These calculated values have been blurred a little, so none is exact

Fe on Ga's site next to In on Ga's site in wurtzite GaN [P63mc] was studied in approximate hybrid DFT (HSE06), where its binding energy (positive if they attract) (Fermi level at mid-gap) equals 0 eV.